Estimated by a model fitted to DFT

Task: estimate the surrogate r2SCAN+rVV10 result for a Be (0001)/ZrSiO4 (101) stack (remark: this method failed a lab check: a work of adhesion's change between two substrates).
Answer: work of separation 1.2 J/m²